A fitted model's guesses for real and hypothetical materials (not calculations).

[ML-DFT-r2SCAN] SrHg2 (P6/mmm): modulus of elasticity in shear = 16.3 GPa
[ML-DFT-r2SCAN] Nb5WTe4 (Cmmm): modulus of elasticity in shear = 28.1 GPa
[ML-DFT-r2SCAN] La2CS (P63/mmc): modulus of elasticity in shear = 46.3 GPa
[ML-DFT-r2SCAN] Bi2CuIrO6 (P21/c): modulus of elasticity in shear = 41.3 GPa
[ML-r2SCAN+rVV10] AlSc2Sb3 (I4/mmm): modulus of elasticity in shear = 38.6 GPa
[ML-DFT-r2SCAN] LuYS3 (Ia-3): modulus of elasticity in shear = 31.4 GPa
[ML-DFT-r2SCAN] La2Pt4ZnSi3 (P-4m2): modulus of elasticity in shear = 37.9 GPa
[ML-DFT-r2SCAN] Sb3As3Se5 (Immm): modulus of elasticity in shear = 18.2 GPa
[ML-r2SCAN+U] CaAlMo4O8 (P63mc): modulus of elasticity in shear = 55 GPa
[ML-DFT-r2SCAN] UPTe (I4/mmm): modulus of elasticity in shear = 41.0 GPa
[ML-DFT-r2SCAN] NbMoGeSi3 (P4mm): modulus of elasticity in shear = 152 GPa
[ML-r2SCAN+rVV10] KRu4Ga2Al3 (P1): modulus of elasticity in shear = 32.6 GPa
[ML-DFT-PBEsol] GaSnO2 (R-3m): modulus of elasticity in shear = 65 GPa
[ML-DFT-r2SCAN] ordered Y5Ge1.5Si1.5 (P-62m): modulus of elasticity in shear = 55 GPa
[ML-DFT-r2SCAN] LaPt4Sn (I-4): modulus of elasticity in shear = 40.5 GPa
[ML-DFT-r2SCAN] SrYSiO3N (Pnma): modulus of elasticity in shear = 62 GPa